Estimated by a model fitted to DFT

- monoclinic HfO2, As_{O}–C_{Hf} center: ML-predicted HSE06 binding energy of the complex (As_{O}^{5+} + C_{Hf}^{0} -> (As_{O}-C_{Hf})^{5+}, > 0 is attractive) 3.98 eV